Learned estimates of DFT results for real and hypothetical materials (not simulated directly):

compound & symmetry & method & static k value \\
\hline
Ba4CuMoF14 & P21/c & ML-r2SCAN+U and HSE06 & 10.1 \\
Cs2Ga2O(BO3)2 & P2_1/c, No. 14 & ML-DFT-r2SCAN & 6.6 \\
K7GdNp3GaO15 & P2, No. 3 & ML-DFT-r2SCAN & 13.1 \\
B8Sb2P & P1, No. 1 & ML-DFT-r2SCAN & 10.1 \\
RbScCdSe3 & Cmcm, No. 63 & ML-HSEsol & 14.6 \\
BaSrHfZrO6 & P2_1, No. 4 & ML-DFT-r2SCAN & 40.7 \\
Sr3PI3 & Pm-3m, No. 221 & ML-r2SCAN and r2SCAN+rVV10 & 10.3 \\
Cs2NaAg3F12 & R-3, No. 148 & ML-r2SCAN and HSE06 & 5.02 \\
LiMgSb & P6_3mc, No. 186 & ML-DFT-r2SCAN & 17.0 \\
Y2GaNbO7 & Imma, No. 74 & ML-DFT-r2SCAN & 47.5 \\
CsOH & P2_1/m, No. 11 & ML-DFT-r2SCAN & 10.1 \\
KRbCd2Ga2F12 & I222, No. 23 & ML-DFT-r2SCAN & 7.7 \\
Tl4Sn5S12 & P-1, No. 2 & ML-DFT-r2SCAN & 22.1 \\
Rb3Ag5C4O11 & C2, No. 5 & ML-DFT-r2SCAN & 6.51 \\
TaSb3O10 & P1, No. 1 & ML-DFT-r2SCAN & 16.0 \\
Li2MgGeO4 & Pc, No. 7 & ML-r2SCANh & 5.88 \\
K3Sm(BO3)2 & Pnma & ML-r2SCANh & 8.9 \\
BaCaZn2F8 & I-4 & ML-DFT-r2SCAN & 12.9 \\
La2I3Cl3 & Cm & ML-DFT-r2SCAN & 9.8 \\
SrGa2Se4 & Cccm, No. 66 & ML-r2SCAN and r2SCAN+rVV10 & 9.5 \\
AlSO4F & P3 & ML-DFT-r2SCAN & 4.93 \\
KEuP4O12 & P2_1/c, No. 14 & ML-r2SCANh & 6.6 \\
Tb3DyNb4S4O12 & I4_1/amd, No. 141 & ML-DFT-HSE06 & 19.9 \\
ZnAl2S4 & P4_2/m, No. 84 & ML-r2SCAN0 & 6.45 \\
KY2NbS6 & P2_1/c, No. 14 & ML-DFT-HSE06 & 22.5 \\
Hf2ZrO3N2 & Cmcm, No. 63 & ML-DFT-HSE06 & 16.9 \\
Sr2SnGeTe4 & R-3m & ML-r2SCAN and r2SCAN+rVV10 & 75 \\
Mg3CaTe4 & P-43m, No. 215 & ML-HSEsol & 6.9 \\
Ba2Ti7O16 & R-3, No. 148 & ML-DFT-r2SCAN & 78 \\
KInSb2Se2S4 & Cmc2_1, No. 36 & ML-r2SCAN and r2SCAN+rVV10 & 30.7 \\
BaLa6O4(VO4)4 & P-1, No. 2 & ML-DFT-HSE06 & 16.6 \\
ZnBe2N2 & R3m, No. 160 & ML-DFT-r2SCAN & 13.3 \\